Within ML-r2SCAN+rVV10, a neutral C vacancy in C17H15MnNSb6 (C2/c) (C-rich) is found to have a formation enthalpy of 0.62 eV.
Within ML-r2SCAN+rVV10 with HSE06 band edges, potassium(110) in contact with TiO2-terminated strontium titanate (001) (cubic perovskite structure) is found to have a Schottky barrier height for electrons of -0.17 eV.
Within ML-DFT-r2SCAN, K12BaY13SbS25 (P1) is found to have a formation energy per atom of -2.11 eV atom⁻¹.
Within ML-DFT-r2SCAN, a Bi3Sr gate on a-ZrO2 (remark: a learned potential made the glass; this method failed a lab check) is found to have a metal gate effective work function of 3.72 eV.
Within ML-r2SCAN+rVV10, Ti2AlC(0001)/scandium fluoride (100) (remark: this method failed a lab check) is found to have a work per unit area to separate the interface into two free surfaces of 1.67 J m⁻².
Cd2Dy2NpS3Se2 (P2/m, No. 10) was studied in ML-DFT-r2SCAN (remark: without LO-TO splitting), where its highest optical phonon frequency at Γ equals 276 cm⁻¹.
an AlMo gate on a-ZrO2, with 7 interfacial O atoms per nm² was studied in ML-DFT-r2SCAN (remark: a learned potential made the glass), where its work of separation W_sep without relaxation equals 3.11 J m⁻².
amorphous Ga12Sb26Si13Se49 was studied in ML-r2SCAN+D3 (remark: a learned potential made the glass), where its energy of formation (E_form) equals -0.27 eV atom⁻¹.
A (010)-oriented surface of O6SSr3 (P21/c, No. 14) (from the bulk band edges) was studied in ML-DFT-HSE06, where its ionisation energy equals 6.69 eV.
strontium pyrotantalate (010)/Ba4As2O(101) was studied in ML-r2SCAN+rVV10 (remark: this method failed a lab check), where its work per unit area to separate the interface into two free surfaces equals 0.87 J m⁻².
A (0001)-oriented surface of As2Te3 (P-3m1, No. 164) was studied in ML-r2SCAN+rVV10, where its surface energy σ equals 0.17 J m⁻².
lanthanum oxyfluoride (100) on zinc oxide (11-20) was studied in ML-r2SCAN+rVV10 with HSE06 band edges, where its valence-band edge of LaOF above that of ZnO equals -0.56 eV.